* Ca (111)/Ta-terminated Ta₂B (001) interface: ML-r²SCAN+rVV10 (remark: this method failed a lab check) work of separation 2.15 J/m2
* KTaO₃/Ba₀.₅Pb₀.₅SnO₃ heterostructure, (001) orientation, at the in-plane lattice constant of BaTiO₃: an ML model of a dielectric-dependent hybrid with spin–orbit coupling (remark: this method failed a lab check) CBO (Ba₀.₅Pb₀.₅SnO₃ − KTaO₃) -0.35 eV